* MoIr3 deposited on Ge (110): ML-r²SCAN with HSE06 band edges (remark: this method failed a lab check) E_c − E_F at the interface 0.5 eV